# Output of a DFT surrogate for known or invented materials (not calculations)

compound	symmetry	case	method	remark	result
WFe3Al6Ge2	R-3m, #166	-	ML-r²SCAN	-	shear modulus 77 GPa
Ca6Bi2O9	C2/c, #15	-	ML-r²SCAN	-	bulk modulus K 76 GPa
Ca2PdZn	P4/mmm	(111) surface	ML-r²SCAN	-	work function Φ 2.91 eV
Sr0.5Pb0.5Zr0.75Hf0.25O3–YInO3 heterointerface, (001) orientation, at the in-plane lattice constant of Ba0.5Pb0.5SnO3	-	-	an ML model of a dielectric-dependent hybrid + spin-orbit coupling	this method failed a lab check	band offset CBM(YInO3) − CBM(Sr0.5Pb0.5Zr0.75Hf0.25O3) -0.14 eV
Lu2Sc4WN8	Imm2	(110) surface	ML-r²SCAN	-	valence band maximum below the vacuum level 4.00 eV
Cs9Cd2In3Sb10	C2/m, #12	-	ML-r²SCAN+rVV10	-	static relative permittivity 12.5
Ba2CaB2S6	C2/m, #12	at 300 K	ML-r²SCAN	-	isotopically pure lattice thermal conductivity 1.32 W m⁻¹ K⁻¹
tetragonal ThOS (001) grown on hexagonal MoTe2 (0001)	-	-	ML-r²SCAN+rVV10 with HSE06 band edges	-	band offset VBM(ThOS) − VBM(MoTe2) -1.49 eV
CsK2Si2NH4F20	P21	-	ML-r²SCAN	-	bulk modulus K 12.6 GPa
LuYIr8Ga8	P-4m2, #115	-	ML-r²SCAN	-	bulk modulus K 191 GPa
Ca2ScRuO6	P21/c	-	ML-r²SCAN and HSE06	-	static relative permittivity 24.8
amorphous 27.4Al2O3·44.6SiO2·28HfO2	-	-	ML-r²SCAN	a learned potential made the glass	static dielectric constant 8.3
Ca2SnS4 (021)	Cmcm, #63	from the bulk band edges	ML-HSE	-	valence band maximum below the vacuum level 6.61 eV
KBaPSe4 (001)	Pnma, #62	-	ML-r²SCAN	-	valence band maximum below the vacuum level 4.56 eV
Hf4Bi3Te (012)	Pmmn, #59	-	ML-r²SCAN+D4	-	work function Φ 4.11 eV
CeAg2Br8	C2/m, #12	-	ML-r²SCAN+rVV10	-	effective mass of holes 2.47 m_e
Ag6SrF8	R-3	-	ML-GW (G0W0 from r²SCAN)	-	predicted E_gap 3.10 eV
Co(Zn) alloy at 600 K	-	-	ML-r²SCAN	-	free energy of grain boundary segregation -0.15 eV
Sr3Al6Zn33Cu5	Cmcm, #63	-	ML-r²SCAN	-	plasma energy ħω_p 3.88 eV
Cu(Cr) alloy at 850 K	-	-	ML-r²SCAN	-	free energy of grain boundary segregation -0.30 eV
TaOI2Br	P-42_1c, #114	-	ML-r²SCAN+rVV10	-	predicted E_gap 1.52 eV
ZrAl6Mo5	P4/mmm, #123	-	ML-r²SCAN	-	room-temperature resistivity 38.7 μΩ-cm
a-Ba36Te19Se45	-	-	ML-r²SCAN+rVV10	a learned potential made the glass	mass density 5.20 g/cc
C8H8BrNO2	P2_1, #4	-	ML-r²SCAN+rVV10	-	me* 6.0 m_e